According to ML-r²SCAN, CoSiIr3Ru3 (P4/mmm) has an interband ε2 (1 eV) of 70. According to ML-r²SCAN, Cu3SnSe2S2 (P63mc) has an interband ε2 (1 eV) of 3.2. According to ML-r²SCAN, Eu3Zr8Sc2Zn4Rh3 (R3m) has an interband ε2 (1 eV) of 39. According to ML-r²SCAN, Y2CuAg3Ga4 (P-4m2) has an interband ε2 (1 eV) of 25. At the ML-r²SCAN level, Hf2Ta2Nb2SnAu (P4/mmm) shows an interband ε2 (1 eV) of 43. At the ML-r²SCAN level, Ta8PtSb2 (C2/m) shows an interband ε2 (1 eV) of 43. At the ML-r²SCAN level, CaZn2V2 (I4/mmm) shows an interband ε2 (1 eV) of 27. According to ML-r²SCAN, Sr3Ag2Au9 (P21/m) has an interband ε2 (1 eV) of 35. At the ML-r²SCAN level, Pt5Bi2P (Pbam) shows an interband ε2 (1 eV) of 34. According to ML-r²SCAN, TaP2 (C2/m) has an interband ε2 (1 eV) of 13. According to ML-r²SCAN, CeNiP (P63/mmc) has an interband ε2 (1 eV) of 21. At the ML-r²SCAN level, ScSn3Ga4 (I4/mmm) shows an interband ε2 (1 eV) of 81.